# ML estimates for real and hypothetical materials (not simulated directly)

formula  symmetry  system  functional  barrier height for migration [eV]
KRbY2Mg2Te6  No. 20  magnesium vacancy diffusion, ion charge: 3, path: the easiest  ML-HSE06 on a learned potential's paths  1.0